Estimated by a model fitted to DFT

When interstitially diffusing Ti carrying total charge +2 in Si (diamond-cubic) is calculated with ML-r2SCAN, the activation energy for migration is 1.55 eV.
When Ti on Ga's site next to interstitial Fe in ZB GaAs is calculated with ML-predicted HSE06 (remark: shallow levels aren't counted), the transition level above valence band (+2/+1) is 0.12 eV.
When a complex of B in place of one Si atom and a F_i interstitial in 4H-SiC is calculated with ML-estimated HSE06, the pair binding energy for a Fermi level at mid-gap is 0.66 eV.
When Ca on Sn's site next to S on O's site in rutile SnO2 is calculated with ML-HSE06, the binding energy (positive if they attract) (Ca_Sn(-2) + S_O(0) → Ca_Sn–S_O(-2)) is 0.34 eV.
We ran ML-estimated HSE06 on the C_O-Sn_Ge complex in rutile GeO2 (P42/mnm) and found that its binding energy with the Fermi level at the valence band's top is -0.13 eV.
We ran surrogate HSE06 on the Zn_Si-Ni_i complex in SiGe, ordered as zinc blende (the real alloy is random) and found that its binding energy (positive if they attract) (Zn_Si(-2) + Ni_i(0) → Zn_Si–Ni_i(-2)) is 0.28 eV.
We ran ML-estimated HSE06 on interstitial C as a nearest neighbour of the Li_i defect in HfO2 (Pca21) and found that its binding energy (positive if they attract) (C_i(0) + Li_i(+1) → C_i–Li_i(+1)) is 0.38 eV.
We ran ML-predicted HSE06 on a single F atom replacing S in the first coordination shell of the Ag_Zn substitutional defect in zinc-blende ZnS and found that its binding energy (Fermi level at the conduction band's bottom) is 0.29 eV.
We ran surrogate r2SCAN on interstitial Sb, q = +1 in zinc-blende GaP and found that its energy barrier for diffusion (excluding formation) is 0.92 eV.
We ran surrogate HSE06 on F at a site normally held by P and interstitial H on neighbouring sites in cubic InP (F-43m) and found that its neutral binding energy is 1.59 eV.
We ran estimated HSE06 on the N_O-Fe_i complex in bixbyite In2O3 (Ia-3) and found that its energy gain upon N_O(0) + Fe_i(+1) → N_O–Fe_i(+1) is 1.36 eV.
We ran ML-HSE06 on Sc occupying one Al site adjacent to Ga substituting for As in zinc-blende AlAs (F-43m) (remark: shallow levels aren't counted) and found that its position of the 0/-1 level above the VBM is 0.86 eV.
We ran estimated HSE06 on Ca on B's site next to a vacancy of N in BN (F-43m) (remark: shallow levels aren't counted) and found that its (+2/+1) level measured from the valence band maximum is 1.42 eV.
We ran ML-estimated HSE06 on the As-on-Si substitution next to a single Zr atom replacing Si in beta-Si3N4 (P63/m) (remark: shallow levels aren't counted) and found that its -1/-2 ionization level above the VBM is 4.71 eV.
When Li_N with a neighbouring V_N in ZrN (Fm-3m) (rock-salt) is calculated with surrogate r2SCAN, the hopping barrier for long-range diffusion is 3.34 eV.
We ran ML-HSE06 on the Ga-on-O substitution adjacent to substitutional Fe on the Be site in wurtzite BeO (P63mc) (remark: shallow levels aren't counted) and found that its (+3/+2) level measured from the valence band maximum is 1.99 eV.
When a complex of C in place of one O atom and Ni substituting for Al in α-Al2O3 is calculated with ML-predicted HSE06, the reaction energy gain for C_O(+2) + Ni_Al(-1) → C_O–Ni_Al(+1) is 3.02 eV.
We ran ML-predicted HSE06 on an Ag atom occupying a Zn site paired with a Ca_Zn substitution in zincite (ZnO) (remark: shallow levels aren't counted) and found that its 0/-1 level relative to the VBM is 1.2 eV.
When the nearest-neighbour configuration of the Na_i defect and P substituting for Si in low quartz (SiO2) is calculated with ML-HSE06, the binding energy (positive if they attract) (Fermi level at the conduction band's bottom) is 0.53 eV.
When the Be interstitial with the H_i defect as its nearest neighbour in wurtzite GaN is calculated with estimated HSE06, the charge-conserving binding energy for Be_i(+2) + H_i(-1) → Be_i–H_i(+1) is 2.06 eV.
When Fe atom at an interstitial site in charge state +2 in bixbyite Sc2O3 is calculated with ML-estimated r2SCAN, the migration enthalpy is 1.25 eV.
We ran surrogate r2SCAN on the Au_Ge-V_Ge pair in the -1 charge state in Ge (diamond-cubic) and found that its migration barrier is 1.08 eV.
When Ta at a Hf site beside Ga in place of one O atom in Hf0.5Zr0.5O2 in hafnia's polar orthorhombic form, with Hf and Zr in alternate (001) planes is calculated with ML-predicted HSE06, the association energy for Ga_O(-3) + Ta_Hf(-1) → Ga_O–Ta_Hf(-4) is 1.03 eV.
We ran ML-estimated HSE06 on Ta on the Mo site next to substitutional Te on the S sublattice in bulk 2H-MoS2 (remark: shallow levels aren't counted) and found that its thermodynamic 0/-1 level above the valence band is 0.24 eV.